These calculated values have been blurred a little, so none is exact

Calculations on F on O's site next to P on Si's site in α-quartz SiO2 in P3221 with approximate HSE06 (remark: F_O–P_Si(+2) may not be converged) yield a charge-state transition level (+2/0) referenced to the VBM of 2.85 eV.
With approximate r²SCAN, we obtain for interstitial P diffusion in Y₂O₃ (yttria) in No. 206 (bixbyite, +5 charge state) (remark: r2SCAN's barrier changed by -0.50 eV from the smaller supercell to the larger, so it may not be converged in the cell's size) a migration barrier for 3D diffusion of 2.31 eV.
With approximate HSE06, we obtain for the vacancy–Si complex (VO–SiHf) in o-hafnia in No. 29 a pair binding energy for (Si_Hf–V_O)′′′ from Si_Hf′′ + V_O′ (positive means attraction) of 0.44 eV.
With approximate HSE06, we obtain for the Ca–Ca complex (CaGa–CaGa) in wurtzite gallium nitride in No. 186 a pair binding energy for EF at midgap (positive means attraction) of -0.5 eV.